Estimates from a network trained on simulations for possibly hypothetical materials (not first-principles results):

amorphous Ge33Te20Se20S27 (at.%)
functional: ML-r2SCAN+rVV10
remark: a learned potential made the glass
Young's modulus: 19.0 GPa